{"formula": "monoclinic UMgF6", "sg": "#12", "xc": "ML-r2SCAN+U", "net moment [μB per atom]": 0.237}
{"formula": "ZnNiCr4Se8", "sg": "F-43m", "xc": "ML-DFT-r2SCAN", "predicted gap slope with log volume [eV]": 1.33}
{"formula": "tetragonal CuSc", "sg": "#115", "xc": "ML-DFT-r2SCAN", "vibrational free energy (1000 K) [meV/atom]": -417}
{"formula": "tetragonal Ga2Sc5As", "sg": "#140", "xc": "ML-DFT-r2SCAN", "interband ε2 (1 eV)": 31.6}
{"formula": "rhombohedral Bi2Cd2Se", "sg": "#166", "xc": "ML-r2SCAN+rVV10", "interband ε2 (1.25 eV)": 15.1}
{"formula": "Bi2MgTiO6", "sg": "C2", "xc": "ML-DFT-HSE06", "refractive index": 2.24}
{"formula": "BeHf6N4", "sg": "R-3m", "xc": "ML-DFT-r2SCAN", "Young's modulus [GPa]": 316}
{"formula": "TeS2", "sg": "P21", "xc": "ML-r2SCAN+rVV10", "elastic constant (C11) [GPa]": 26}